Surrogate-model predictions

With ML-estimated r²SCAN+rVV10, we obtain for Fm-3m VH2(110) on I-42d CuInSe2(110) (remark: this method failed a lab check: work of separation) an ideal work of separation (W_sep) of 1.3 J m⁻².
Calculations on Nb₂C(201) [Pnma] covered by V₃B₄(001) [Immm] with ML-estimated r²SCAN+rVV10 yield an ideal work of separation (W_sep) of 5.7 J m⁻².
With ML-estimated r²SCAN+rVV10, we obtain for HfSi₂(021) [Cmcm] covered by CrSb(101̄0) [P6₃/mmc] an ideal work of separation (W_sep) of 2 J m⁻².
Calculations on SrNb₄O₆(001) [P4/mmm] covered by MnPd(110) [P4/mmm] with ML-estimated r²SCAN+rVV10 yield an ideal work of separation (W_sep) of 1.4 J m⁻².
Calculations on TaB₂(101̄1) [P6/mmm] covered by V(100) [Im3̄m] with ML-estimated r²SCAN+rVV10 yield an ideal work of separation (W_sep) of 4.4 J m⁻².
Calculations on Pt₃Sn(111) on top of δ-MoN-type MoN(101̄1) with ML-estimated r²SCAN+rVV10 (remark: this method has passed no lab check, and failed one on pairs that react) yield a separation work of 2.7 J m⁻².
With ML-estimated r²SCAN+rVV10, we obtain for Fm-3m NdTe(100) on R-3m PtCoO2(0001) an ideal work of separation (W_sep) of 3.7 J m⁻².
Calculations on BaZrO₃(100) [Pm3̄m] covered by Zn(0001) [P6₃/mmc] with ML-estimated r²SCAN+rVV10 (remark: this method failed a lab check: work of separation) yield an ideal work of separation (W_sep) of 0.8 J m⁻².